ML estimates for possibly hypothetical materials (not simulated directly):

an ML model of the bands' velocities (r2SCAN, with PBEsol's spin-orbit correction) run on cubic scandium arsenide (space group Fm-3m, No. 225) finished: r2SCAN plasma frequency = 2.6 eV
ML-r2SCAN run on cubic FeNi6Al intermetallic (space group Fm-3m, No. 225) finished: plasma frequency = 4.9 eV
ML-r2SCAN run on cubic TaSc4Ti intermetallic (space group F-43m, No. 216) finished: plasma frequency = 1.8 eV
ML-r2SCAN run on monoclinic Mg2Pt6Ge (magnesium platinum germanide) (space group C2/m, No. 12) finished: plasma frequency = 4.2 eV